## PdCoFe$_{3}$ (221) (Cmmm, No. 65)
ML-DFT (r2SCAN) results
E$_{ad}$ of H using r²SCAN: -0.67 eV

## TiHfO$_{2}$ (0001) (R-3m, No. 166)
an ML model of the study of adsorption in HSE06 (starting from r²SCAN's structures) results
HSE06-calculated oxygen adsorption energy ΔE_O: -2.56 eV

## Al$_{2}$RhLa (201) (Cmcm, No. 63)
ML-DFT (r2SCAN) results
E$_{ad}$ of H using r²SCAN: -0.68 eV

## MgMoGe2O6 (C2/c), (110) surface
an ML model of the study of adsorption in HSE06+D4 (starting from r²SCAN's structures) results
energy of adsorption of hydrogen from D4-corrected HSE06: 0.04 eV

## AlIn$_{3}$P$_{4}$ (210) (Pmn2$_{1}$, No. 31)
ML-RPBE results
DFT (RPBE) adsorption energy for N*: 0.94 eV

## Nb$_{3}$CrSi$_{12}$Ru$_{2}$ (001) (C2/m, No. 12)
ML-RPBE results
E$_{ads}$ of CO (RPBE): -1.37 eV

## Tl$_{3}$Te$_{2}$ (110) (Im-3m, No. 229)
ML-DFT (r2SCAN) results
E$_{ad}$ of S using r²SCAN: 0.22 eV

## SnInZnS$_{4}$ (103) (Imma, No. 74)
ML-RPBE results
E$_{ads}$ of CO (RPBE): -0.20 eV